Surrogate-model predictions

When antisite O on the Hf sublattice paired with substitutional P on the Hf site in monoclinic HfO2 [P21/c, monoclinic] is calculated with ML-predicted HSE06, the binding energy E_b (O_{Hf}^4- + P_{Hf}^- -> (O_{Hf}–P_{Hf})^5-, positive = bound) is 0.79 eV.
We ran ML-estimated HSE06 on substitutional Be on the Al site paired with substitutional W on the Al site in α-Al2O3 [R-3c, rhombohedral] (remark: shallow levels aren't counted) and found that its ε(0/−) − E_v is 5.7 eV.
When the C vacancy paired with the Mn interstitial in 4H-SiC is calculated with estimated HSE06, the binding energy E_b (Fermi energy at the valence band edge, positive = bound) is -0.26 eV.
We ran surrogate HSE06 on substitutional As on the O site paired with substitutional Mg on the Ga site in beta-Ga2O3 [C2/m, monoclinic] (remark: shallow levels aren't counted) and found that its ε(4+/2+) − E_v is 1.53 eV.
We ran surrogate r²SCAN on Ga migration by the vacancy mechanism in Si [Fd-3m] (diamond-cubic, on Si's site, paired with a vacancy of Si, charge -2) and found that its migration barrier is 1.2 eV.
When substitutional N on the O site paired with substitutional Se on the O site in α-quartz SiO2 [P3221, trigonal] is calculated with ML-HSE06, the binding energy E_b (N_{O}^0 + Se_{O}^+ -> (N_{O}–Se_{O})^+, positive = bound) is 1.76 eV.
We ran ML-predicted HSE06 on substitutional Cd on the Ga site paired with substitutional Na on the Ga site in wurtzite GaN (remark: shallow levels aren't counted) and found that its ε(+/0) − E_v is 0.1 eV.